According to ML-r2SCAN, tetragonal Sb3Rh4Cd (P4/mmm) has a cohesive energy with spin-orbit coupling of 4.05 eV/atom.

According to ML-r2SCAN+rVV10, tetragonal Sr3Te2O (I4/mmm) has a cohesive energy with spin-orbit coupling of 4.48 eV/atom.

According to ML-r2SCAN, orthorhombic MgHfZnSn (Pmmm) has a cohesive energy with spin-orbit coupling of 3.27 eV/atom.

At the ML-r2SCAN level, PtIr3Fe (C2/m) shows a cohesive energy with spin-orbit coupling of 5.88 eV/atom.